Surrogate-model predictions (not calculations):

| Crystal | Symmetry | Case | Theory | Remark | Result |
|---|---|---|---|---|---|
| film of Hf2N2S (0001) on indium phosphate (001) | - | - | ML-r2SCAN+rVV10 with HSE06 band edges | - | VBM of Hf2N2S relative to InPO4 1.8 eV |
| Al2TiV3O8 | R-3m | neutral vacant O site (Va_O), μ_O at the O-rich limit | ML-r²SCAN | - | ΔE_f 6.2 eV |
| BaZnSe2 | R-3m | T/K = 300 | ML-r2SCAN+rVV10 | - | isotope-pure lattice thermal conductivity (LTC) 1.5 W m-1 K-1 |
| Pd2InSe3 | C2/m | - | ML-HSE06 | - | estimated E_g 0.0 eV |
| melt-quenched amorphous Si–Zr–O–N (28.6 at.% Si, 9.5 at.% Zr, 33.4 at.% O and 28.5 at.% N) | - | - | ML-r2SCAN+rVV10 | a learned potential made the glass | material density 3.5 g/cc |
| Ca5Ag5Au2 | C2/m | - | ML-r²SCAN | - | ħω_p 4.2 eV |
| magnesium silicon arsenide | I-42d | Al at the Si position (AlSi) | ML-HSE06 | further charges may be stable | acceptor ionization energy (0/-) 0.1 eV |
| Ce3Al4Ge6 | P-3m1 | - | ML-r²SCAN | - | ħω_p 2.3 eV |
| melt-quenched amorphous HfTeS (atomic ratio Hf:Te:S = 53:26:21) | - | - | ML-r2SCAN+rVV10 | a learned potential made the glass | formation energy relative to the pure elements -0.9 eV atom⁻¹ |
| N4AuAg | Cmmm | - | ML-r²SCAN | - | ħω_p 2.7 eV |
| film of cadmium diphosphide (100) on Sm2O2Se (01-11) | - | - | ML-r2SCAN+rVV10 with HSE06 band edges | 4f levels left out | VBM of CdP2 relative to Sm2O2Se 0.7 eV |
| MoSm2S | C2/m | - | ML-r2SCAN+rVV10 | 4f levels left out | estimated E_g 0.0 eV |